Properties predicted by machine learning:

Task: estimate the ML-r²SCAN+U result for Mn7O8 (space group Fm-3m, cubic) (calculated at 300 K).
Answer: isotopically pure lattice thermal conductivity 9 W m-1 K-1

Q: What does ML-DFT (r2SCAN) give for Hf3Ca2Ge8O24 (space group Cmm2, orthorhombic) (remark: without LO-TO splitting)?
A: The highest Γ-point phonon frequency is 883 cm⁻¹.

Q: What does ML-DFT (r2SCAN) give for ZnSr on a-SiO2 (remark: a learned potential made the glass; this method failed a lab check)?
A: The EWF is 2.9 eV.

Q: What does ML-DFT (r2SCAN) give for the (100) surface of S14O43 (space group P-1, triclinic)?
A: The r²SCAN ΔE_ads(H) is 0.1 eV.